Values estimated by a neural network for known or invented materials

Formula & Space group & Method & Estimated VBM–CBM gap [eV] \\
\hline
Sr4Ga2OSe2F4 & P-4m2 & ML-HSE & 0.99 \\
Mg6SnBi2 & Immm & ML-HSE & 0.00 \\
Li4Ge9S10O10 & P1 & ML-HSE & 3.75 \\
Ga8Si5O21 & Ibca & ML-DD-r2SCANH & 6.34 \\